Estimates only: a machine-learned model predicted what each named method would give, and no value below is a calculation or measurement. Some random noise has been added.

For the segregation energy (best interface site versus semiconductor bulk, negative values favour pile-up) for substitutional beryllium at the interface between Sc$_{2}$Pt and Si (110) (remark: an idealized interface), the estimated r²SCAN value is -1.93 eV.
Evaluating the energy of segregation (dopant at the optimal interface site minus dopant in the semiconductor) for an interface between Sr and SiGe (100) containing interstitial niobium (remark: an idealized interface) with estimated r²SCAN gives -1.1 eV.
Checked the estimated r²SCAN energy of segregation (dopant at the optimal interface site minus dopant in the semiconductor) for the Cl_i defect in the interfacial region of FeCo$_{2}$Si (Heusler type)/Si (110) (remark: an idealized interface) and got -4.05 eV.
Estimated r²SCAN puts the segregation energy (best interface site versus semiconductor bulk, negative values favour pile-up) for the bismuth-on-Ge substitution at the interface that Ge (100) forms with YSn$_{3}$ (relaxed from COD 4343790) (remark: an idealized interface) at -1.14 eV.
Question: For the Ni$_{2}$B/Si (111) heterointerface hosting antimony on the Si sublattice (remark: an idealized interface), what is the dopant segregation energy in estimated r²SCAN? Answer: -0.6 eV.
This section concerns a single zinc atom replacing Si at the Si (110) face beneath a layer of BaGe$_{6}$ (remark: an idealized interface), whose bulk-to-interface segregation energy in estimated r²SCAN is -1.26 eV.
The estimated r²SCAN bulk-to-interface segregation energy for a single tin atom replacing Si at the interface between amorphous HfO$_{1.22}$N$_{0.52}$ and SiGe (100) (remark: an idealized interface; a learned potential made the glass) is 0.3 eV.
We consider the copper interstitial sitting between the amorphous Ta$_{0.6}$Si$_{0.4}$O$_{2.3}$ film and the Si (100) surface (remark: an idealized interface; a learned potential made the glass), for which the estimated r²SCAN best-site segregation energy (interface minus semiconductor interior) is -0.3 eV.
Modelling substitutional gallium on the Si site sitting between the Re (hcp) film and the Si (111) surface (remark: an idealized interface) with estimated r²SCAN, one finds that the solute segregation energy (energy with the dopant at its preferred interface site less that with it in the semiconductor) is -0.6 eV.
